Approximate values: calculated results with some random noise added.

With exchange and correlation described by approximate r²SCAN (VASP, relaxed), the electron barrier height shift for Si₀.₅Ge₀.₅ contacted by an amorphous Ti₀.₃₃(Si,Ge)0.67 film containing phosphorus on germanium site 6 (adjacent to 3 Ti, 1 Ge and 2 Si, sample 3) is -0.13 eV.
Method: approximate HSE06 + SOC; property: electron barrier height shift; structure: In_Ge at the a-Ti₀.₅₀(Si,Ge)0.50/Si₀.₅Ge₀.₅ contact (plane 3, site 4, 2 Ge + 2 Si neighbours, sample 9); value: 0.62 eV.
We report the approximate r²SCAN (Ansatz, unrelaxed) electron barrier height shift for sample 2 of the contact of amorphous Ti₀.₃₃Si₀.₆₇ on silicon with Si replaced by Al at plane 2, site 1 (4 Si neighbours) as about 0.2 eV.
We consider substitutional Sn on Si site 1 (2 Ti and 5 Si neighbors) in layer 1 of the a-Ti₀.₆₂Si₀.₃₈/Si interface (sample 2), for which the approximate HSE06 + SOC electron barrier height shift is -0.1 eV.
With exchange and correlation described by approximate r²SCAN (VASP, relaxed, spin orbit: False), the electron barrier height shift for In for Si in plane 2 (site 4, with 1 Ti and 4 Si as neighbours) at a contact of amorphous Ti0.50Si0.50 on Si, sample 19 is 0.39 eV.
The approximate HSE06 + SOC value of the electron barrier height shift for B for Si in plane 1 (site 1, with 2 Ge and 2 Si as neighbours) at a contact of amorphous Ti0.50(Si,Ge)0.50 on Si0.5Ge0.5, sample 13 is 0.07 eV.
If approximate r²SCAN (VASP, unrelaxed) is used for sample 1 of the contact of amorphous Ti₀.₅₀Ge₀.₅₀ on germanium with Ge replaced by Sn at plane 2, site 2 (4 Ge neighbours), the resulting electron barrier height shift is about -0.07 eV.
With exchange and correlation described by approximate HSE06 + SOC, the electron barrier height shift for Sb_Si at the a-Ti₀.₅₀(Si,Ge)0.50/Si₀.₅Ge₀.₅ interface (layer 1, site 5, neighbors: 4 Ti + 2 Si, wide sample 4) is 0.01 eV.
With the approximate HSE06 (VASP, unrelaxed) functional, the electron barrier height shift for substitutional Al on Si site 1 (1 Ge and 3 Si neighbors) in layer 5 of the a-Ti₀.₃₃(Si,Ge)0.67/Si₀.₅Ge₀.₅ interface (sample 4) works out to 1.0 eV.
With approximate r²SCAN (VASP, relaxed), the electron barrier height shift for B for Si in plane 2 (site 2, with 4 Si as neighbours) at a contact of amorphous Ti0.50Si0.50 on Si, sample 10 is 0.50 eV.
Here the electron barrier height shift for S for Ge in plane 1 (site 4, with 2 Ti and 3 Ge as neighbours) at a contact of amorphous Ti0.50Ge0.50 on Ge, sample 3 is given by approximate r²SCAN (VASP, relaxed) as -0.4 eV.
When substitutional P on Si site 2 (3 Ge and 1 Si neighbors) in layer 2 of the a-Ti₀.₅₀(Si,Ge)0.50/Si₀.₅Ge₀.₅ interface (sample 11) is treated with approximate r²SCAN (VASP, relaxed), the electron barrier height shift is about -0.72 eV.
